# Machine-learning estimates for materials that may not exist

When the (010) surface plane of strontium magnesium oxide (SrMg3O4) (space group No. 12) is calculated with ML-r²SCAN, the valence band maximum below the vacuum level is 4.21 eV.
When the (10-10) surface plane of strontium iron plutonium oxide (SrFePuO6) (space group No. 163) is calculated with ML-r²SCAN, the valence band maximum below the vacuum level is 5.73 eV.
When the (110) surface of Ni6Cr2O9 (space group C2/m) is calculated with ML-r²SCAN, the valence band maximum below the vacuum level is 4.67 eV.
When the (11-20) surface of Na4Zn7Sn6Sb10 (space group R3c) is calculated with ML-r²SCAN, the valence band maximum below the vacuum level is 4.25 eV.
We ran ML-r2SCAN+rVV10 on the (001) surface of InIr3Te2S3 (space group P212121) and found that its valence band maximum below the vacuum level is 4.94 eV.
We ran ML-r2SCAN+D4 on the (11-2) surface plane of rubidium thallium tungsten sulfide (RbTlWS4) (space group No. 8) and found that its valence band maximum below the vacuum level is 5.74 eV.
We ran ML-r²SCAN on the (100) surface of BeAl2TiN4 (space group Pc) and found that its valence band maximum below the vacuum level is 5.33 eV.
We ran ML-r²SCAN on the (110) surface of NaSrHfAsO6 (space group F-43m) and found that its valence band maximum below the vacuum level is 6.58 eV.
When Mg2SnGe(SO4)6 (12-32) (space group No. 146) is calculated with ML-r²SCAN, the valence band maximum below the vacuum level is 8.21 eV.
When the (103) surface plane of silver thiophosphate (Ag3PS4) (space group No. 121) is calculated with ML-r2SCAN+rVV10, the valence band maximum below the vacuum level is 5.68 eV.
We ran ML-r²SCAN on the (0001) surface plane of aluminum vanadium selenide (AlV4Se8) (space group No. 160) and found that its valence band maximum below the vacuum level is 4.74 eV.
When the (10-11) surface plane of aluminum tungsten oxide (Al4WO8) (space group No. 166) is calculated with ML-r²SCAN, the valence band maximum below the vacuum level is 5.21 eV.